At the ML-r²SCAN+rVV10 level, YMoSbO7 (P-3) shows a mh of 8 m₀.
According to ML-DFT (r2SCAN), non-crystalline (HfO2)0.901(Nb2O5)0.071(Bi2O3)0.027 (remark: a learned potential made the glass) has a total dielectric constant (electronic + ionic) of 20.
According to ML-r²SCAN+rVV10 with HSE06 band edges, P63/mmc Co(10-11) on Pnma PbCl2(001) (remark: this method failed a lab check) has an electron barrier height of 1.1 eV.
At the ML-DFT (r2SCAN) level, LuY(AsO4)2 (I-4m2) shows a predicted energy gap of 4.7 eV.
At the ML-r²SCAN+rVV10 level, amorphous GeTeS (atomic ratio Ge:Te:S = 13:77:10) (remark: a learned potential made the glass) shows a Young's modulus (Y) of 19 GPa.
According to ML-r²SCAN+rVV10, GaSnTaO6 (P-1) has a G of 101 GPa.
According to ML-HSE06, on the structure from r²SCAN, AlAsO4 (Pbcn) has a high-frequency dielectric constant (HSE06) of 3.6.
At the ML-DFT (r2SCAN) level, Zn3Si2GeN6 (I-42d) (remark: without LO-TO splitting) shows a maximum zone-center phonon frequency (no LO-TO splitting) of 878 cm⁻¹.